# A fitted model's guesses for known or invented materials (not calculations)

According to ML-r2SCAN meta-GGA, a (312)-oriented Ga5Hf6Bi surface (space group I4mm) has an E_surf of 1.36 J/m^2.
At the ML-r²SCAN+rVV10 level, a (10-12)-oriented Be2Co3Pt7Au surface (space group P-3m1) shows an E_surf of 2.10 J/m^2.
According to ML-r2SCAN meta-GGA, a (11-20)-oriented Mg4Pt3 surface (space group R-3m) has an E_surf of 1.20 J/m^2.
At the ML-r2SCAN meta-GGA level, a (001)-oriented InSbTe3 surface (space group P2_1/m) shows an E_surf of 0.05 J/m^2.
According to ML-r2SCAN meta-GGA, a (111) slab of Cd2InO2(AlO3) (space group Pbam) has an E_surf of 1.14 J/m^2.
According to ML-r2SCAN meta-GGA, the (130) surface of GaAs5 (space group Pbam) has an E_surf of 0.19 J/m^2.
At the ML-r²SCAN+rVV10 level, a (001)-oriented ordered BiSbTe0.5Se2.5 surface (space group P-1) shows an E_surf of 0.17 J/m^2.
At the ML-r2SCAN meta-GGA level, a (11-22)-oriented YHfV4 surface (space group P6_3mc) shows an E_surf of 1.74 J/m^2.
At the ML-r2SCAN meta-GGA level, a (331)-oriented La8BiSe7 surface (space group Fm-3m) shows an E_surf of 0.78 J/m^2.
According to ML-r²SCAN+rVV10, a (010)-oriented Ba3Zn3PO7 surface (space group Pbca) has an E_surf of 0.77 J/m^2.
At the ML-r2SCAN meta-GGA level, a (001)-oriented Sc8GaSn2 surface (space group C2/m) shows an E_surf of 1.18 J/m^2.
At the ML-DFT (PBEsol) level, a (131)-oriented Ta6S surface (space group C2/m) shows an E_surf of 2.28 J/m^2.